orthorhombic Mn₂SnO₄ in No. 55 was studied in ML-r²SCAN+U and PBEsol+U, where its static dielectric constant κ equals 14.7. Within ML-r²SCAN, orthorhombic BeZr₄N₆ in No. 63 is found to have an average electron effective mass of 0.71 mₑ. Within ML-r²SCAN, the (11-2) surface of HgAlO2 in P2/m is found to have a VBM depth below vacuum of 6.07 eV. a triclinic BaPb₃O₄(101) slab in No. 2 (from the bulk band edges) was studied in ML-HSE, where its VBM depth below vacuum equals 4.80 eV. Within ML-r²SCAN, monoclinic Ca₂Co₂CP₂ in No. 12 is found to have a predicted energy band gap of 0.00 eV. Within ML-r²SCAN, K6ZnCd2Ru9O36 in C2/m is found to have a ΔEf of -1.16 eV/atom. A vacant Ge site in tetragonal HfZrGe₂O₈ in No. 82 was studied in ML-r²SCAN with HSE06 band edges (remark: further charges may be stable), where its (0/+1) charge transition level above the VBM equals 1.91 eV. Within ML-r²SCAN, a cubic Ba₁₂Ag₆Al(301) slab in No. 204 is found to have a surface energy γ of 0.40 J m⁻². Within ML-r²SCAN, SiO₂/HfO₂ (amorphous, oxide dipole layer with Ge/Sr = 75/25) (remark: a learned potential made the glass; this method failed a lab check; the HfO2 is largely crystalline) is found to have a ΔVt of -0.407 V. Within ML-r²SCAN with HSE06 band edges, the ScNiSi/ZnSe(110) contact (remark: this method failed a lab check) is found to have a Schottky barrier height for electrons of 0.68 eV. Within ML-r²SCAN+rVV10, amorphous Al54Hf46 oxynitride with 41% N (remark: a learned potential made the glass) is found to have a ρ of 6.78 g/cm^3. Within ML-r²SCAN+rVV10, trigonal Ta₃SBr₄I₃ in No. 156 is found to have a ΔEf of -0.93 eV/atom. rhombohedral Sr₃Ni₃Ge₄C₂O₁₈ in No. 166 was studied in ML-HSE, where its predicted energy band gap equals 4.51 eV. orthorhombic SnV₂O₆ in No. 53 was studied in ML-r²SCAN, where its static dielectric constant κ equals 23.3. Within ML-r²SCAN, an orthorhombic Y₂Ti₂Al₂Zn₃Si₃(111) slab in No. 69 is found to have a vacuum work function of 3.99 eV. Within ML-r²SCAN, a neutral vacant Ir site in monoclinic La₈IrSn₂ in No. 12 (in the iridium-rich limit) is found to have a ΔEf of 2.90 eV. Within ML-r²SCAN+rVV10, a rhombohedral RbCeTe₂(101̄1) slab in No. 166 (from the bulk band edges) is found to have a VBM depth below vacuum of 3.60 eV. Within ML-r²SCAN, an orthorhombic Lu₂ZrSe₅(100) slab in No. 62 (from the bulk band edges) is found to have a VBM depth below vacuum of 5.41 eV. Within ML-HSE, triclinic ScZr₂TaO₈ in No. 2 is found to have a predicted energy band gap of 5.00 eV. Within ML-r²SCAN, a monoclinic Ba₂Al₂Te₅(010) slab in No. 15 is found to have a VBM depth below vacuum of 4.81 eV. a-Sc₀.₉Zr₀.₁O₁.₅₅/GaN was studied in ML-r²SCAN with hybrid band edges (remark: a learned potential made the glass; this method failed a lab check), where its conduction-band offset (insulator minus the semiconductor) equals 1.65 eV. the interface of In₀.₁₈₇₅Al₀.₂₅Ga₀.₅₆₂₅N with AlN on GaN(0001) was studied in ML-HSE06 + spin-orbit coupling (remark: this method failed a lab check), where its conduction-band offset (second layer minus the first layer) equals 1.59 eV. amorphous (Ti₀.₆₂Te₀.₃₈)O₂ was studied in ML-r²SCAN+rVV10 (remark: a learned potential made the glass), where its Young's modulus E equals 75 GPa. cubic KSrGeNbO₆ in No. 216 was studied in ML-HSE, where its ΔEf equals -2.44 eV/atom.